Output of a DFT surrogate.

[ML-r2SCAN+rVV10] RbGaTe2 (C2/c, no. 15): electron band mass = 0.53 mₑ